- monoclinic LiAlW2O8 [C2/c], at a temperature of 300 K: ML-DFT-r2SCAN heat-capacity-weighted anharmonic linewidth (% of frequency) 2.8
- orthorhombic BaBeMnS3 [Cmcm]: ML-DFT-r2SCAN predicted direct-gap volume deformation potential aV 2.6 eV